# A fitted model's guesses for real and hypothetical materials

Within ML-r2SCAN+U, rhombohedral Fe3TiSn2(AsO4)6 in #146 is found to have a ΔE to next VB (same spin) of 0.43 eV. triclinic Sr2Fe22O33 in #1 was studied in ML-r2SCAN+U, where its ΔE to next VB (same spin) equals 0.12 eV. Within ML-r2SCAN+U+rVV10, tetragonal Cs2MnI2Cl4 in #139 is found to have a ΔE to next VB (same spin) of 0.01 eV. Within ML-r2SCAN+U, triclinic NH5VS2O7 in #1 is found to have a ΔE to next VB (same spin) of 0.07 eV. Mg6Np4Ni2BiB3O24 in P-1 was studied in ML-DFT (r2SCAN), where its ΔE to next VB (same spin) equals 0.08 eV. Within ML-r2SCAN+rVV10, orthorhombic RbGdCaS3 in #63 is found to have a ΔE to next VB (same spin) of 0.00 eV. Within ML-r2SCAN+U, monoclinic FeCo3Cu3F21 in #14 is found to have a ΔE to next VB (same spin) of 0.00 eV. Within ML-r2SCAN+U, Fe2La2Mn4O11 in Cmmm is found to have a ΔE to next VB (same spin) of 0.11 eV. monoclinic K3Cu2PuO6 in #12 was studied in ML-DFT (r2SCAN), where its ΔE to next VB (same spin) equals 0.05 eV. Within ML-r2SCAN+rVV10, tetragonal Cs2PuI2Br4 in #139 is found to have a ΔE to next VB (same spin) of 0.02 eV. triclinic CuCo2(AsO4)2 in #2 was studied in ML-r2SCAN+U, where its ΔE to next VB (same spin) equals 0.17 eV. cubic Zr2ZnCo7SbO15 in #198 was studied in ML-r2SCAN+U, where its ΔE to next VB (same spin) equals 0.00 eV.